Estimated by a model fitted to DFT

cubic ZrIr3(100)/orthorhombic TlI(111) interface by ML-r2SCAN+rVV10 (remark: this method failed a lab check: work of separation) => work of separation 1.42 J/m²
F-43m NiMnSb(111) on P21/c Bi2O3(010) by ML-r2SCAN+rVV10 (remark: this method failed a lab check: work of separation) => work of separation 1.59 J/m²
rhombohedral YOF(0001)/trigonal TiS2(0001) interface by ML-r2SCAN+rVV10 => work of separation 0.32 J/m²
Pnma Sn2S3(001) on I4/mcm TlInTe2(110) by ML-r2SCAN+rVV10 => work of separation 0.31 J/m²
trigonal PtSe2(0001)/cubic SiC2N4(110) interface by ML-r2SCAN+rVV10 (remark: this method failed a lab check: work of separation) => work of separation 0.15 J/m²
V(110)/rhenium diboride-structured ReB2(10−10) interface by ML-r2SCAN+rVV10 (remark: this method has passed no lab check, and failed one on pairs that react) => work of separation 6.39 J/m²
Li(110)/SiO2(101) (α-cristobalite type) interface by ML-r2SCAN+rVV10 (remark: this method failed a lab check: a work of adhesion's change between two substrates) => work of separation 0.42 J/m²
trigonal TiTe2(0001)/tetragonal Sr4As2O(101) interface by ML-r2SCAN+rVV10 (remark: this method failed a lab check: work of separation) => work of separation 0.63 J/m²
cubic RbF(100)/cubic TiNiSn(100) interface by ML-r2SCAN+rVV10 => work of separation 0.55 J/m²
anti-ThCr2Si2-type Gd2BiO2(103)/trigonal Te(10-10) interface by ML-r2SCAN+rVV10 (remark: this method failed a lab check: work of separation) => work of separation 0.71 J/m²
Ni(111) on B-ended TaB2(0001) (aluminium diboride structure) by ML-r2SCAN+rVV10 (remark: this method has passed no lab check, and failed one on pairs that react) => work of separation 4.43 J/m²
orthorhombic YGe(111)/hexagonal Tc(10-10) interface by ML-r2SCAN+rVV10 => work of separation 3.21 J/m²
I4/mcm Pt3Ge(101) on P63/mmc Re(0001) by ML-r2SCAN+rVV10 => work of separation 4.53 J/m²
cubic ScNiBi(100)/monoclinic Li3TaO4(001) interface by ML-r2SCAN+rVV10 => work of separation 1.16 J/m²
NaTl-type LiGa(100)/rhombohedral RbLaS2(10-14) interface by ML-r2SCAN+rVV10 (remark: this method failed a lab check: work of separation) => work of separation 0.79 J/m²
tetragonal NbPd3(112)/tetragonal CdAs2(100) interface by ML-r2SCAN+rVV10 (remark: this method failed a lab check: work of separation) => work of separation 1.82 J/m²
P6/mmm NbAu2(10-11) on P63/mmc Be(0001) by ML-r2SCAN+rVV10 => work of separation 3.3 J/m²
cubic MgAl2O4(100)/cubic Cu3NbSe4(100) interface by ML-r2SCAN+rVV10 => work of separation 0.86 J/m²
Cmmm BiTi8O7(010) on Pnma ZrPtGe(100) by ML-r2SCAN+rVV10 => work of separation 2.54 J/m²
orthorhombic Ba2ZnSb2(010)/loellingite FeAs2(010) interface by ML-r2SCAN+rVV10 => work of separation 0.62 J/m²
P63/mmc Nb4AlC3(0001) on F-43m InSb(110) by ML-r2SCAN+rVV10 (remark: this method failed a lab check: work of separation) => work of separation 2.33 J/m²
cubic FeNi3(100)/orthorhombic FeP2(101) interface by ML-r2SCAN+rVV10 (remark: this method failed a lab check: work of separation) => work of separation 4.06 J/m²
rhombohedral NiS(02-21)/cubic ZrRh3(110) interface by ML-r2SCAN+rVV10 => work of separation 3.09 J/m²
P63/mmc Hf(10-11) on P4/mbm Hf3Si2(110) by ML-r2SCAN+rVV10 => work of separation 4.63 J/m²
tetragonal Zr3Si(100)/α-Th(100) interface by ML-r2SCAN+rVV10 => work of separation 2.65 J/m²
L21 Co2MnGe(100)/trigonal La2O2Se(01-11) interface by ML-r2SCAN+rVV10 (remark: this method failed a lab check: work of separation) => work of separation 1.67 J/m²
orthorhombic RuB2(001)/hexagonal MgTe(10-10) interface by ML-r2SCAN+rVV10 (remark: this method failed a lab check: work of separation) => work of separation 1.65 J/m²
hexagonal Co(0001)/rhombohedral B13C2(0001) interface by ML-r2SCAN+rVV10 => work of separation 4.12 J/m²
orthorhombic TiSi(001)/fcc Pt(111) interface by ML-r2SCAN+rVV10 => work of separation 4.8 J/m²
cubic HoTl(110)/tetragonal MgH2(110) interface by ML-r2SCAN+rVV10 (remark: this method failed a lab check: work of separation) => work of separation 1.15 J/m²
hexagonal Tb(0001)/trigonal CaIr2P2(10-10) interface by ML-r2SCAN+rVV10 (remark: this method failed a lab check: work of separation) => work of separation 3.09 J/m²
delafossite PtCoO2(01-12)/cubic PbS(100) interface by ML-r2SCAN+rVV10 (remark: this method failed a lab check: work of separation) => work of separation 1 J/m²